ML estimates.

Q: What does ML-DFT (r2SCAN) give for Ti3C2F (space group P-3m1)?
A: The compression modulus is 178 GPa.

Q: What does an ML model of the study of a defect (r²SCAN, against HSE06's band edges) give for a Cu interstitial in tetragonal HgCdGe2As4 (space group I-4) (remark: further charges may be stable)?
A: The E_form (mid-gap Fermi level, growth conditions favoring the defect) is 0.76 eV.

Q: What does ML-r²SCAN+rVV10 with HSE06 band edges give for CuZn(110) in contact with LaScO3(010) (orthorhombic perovskite type)?
A: The electron injection barrier is 3.01 eV.

Q: What does ML-DFT (r2SCAN) give for LaScSe3 (space group Cmc21)?
A: The optical dielectric constant calculated with r2SCAN is 8.5.

Task: estimate the ML-r²SCAN with HSE06 band edges result for N incorporated on the O sublattice in orthorhombic Au2O3 (space group Fdd2) (remark: further charges may be stable).
Answer: ε(+/0) − E_v 0.29 eV

Q: What does ML-DFT (r2SCAN) give for amorphous Si66Sr26Y8 oxide (remark: a learned potential made the glass)?
A: The predicted gap with tail states is 4.46 eV.

Q: What does ML-DFT (r2SCAN) give for a (001)-oriented surface of triclinic IrAsO4·H2O (space group P-1) (from the bulk band edges)?
A: The ionization potential (IP) is 5.91 eV.

Task: estimate the ML-r²SCAN+rVV10 result for glassy Ga22Te18Se60 (remark: a learned potential made the glass).
Answer: elastic modulus 22.2 GPa

Q: What does ML-DFT (r2SCAN) give for triclinic YZnF5 (space group P-1) (remark: without LO-TO splitting)?
A: The highest-frequency Γ mode without LO–TO splitting is 556 cm⁻¹.

Task: estimate the ML-r²SCAN with hybrid band edges result for amorphous Al0.8Si0.2O1.37N0.15 on SiGe (remark: a learned potential made the glass; this method failed a lab check).
Answer: conduction band offset (Al0.8Si0.2O1.37N0.15 relative to SiGe) 2.18 eV

Task: estimate the ML-DFT (r2SCAN) result for Ag and Sn on each other's sites in HoAgSn (space group P-62m) (charge: 0).
Answer: energy required to interchange two atoms on nearby lattice sites 1.51 eV

Task: estimate the ML-r²SCAN+U result for rhombohedral MgSn2VO6 (space group R3).
Answer: electron band mass 0.31 mₑ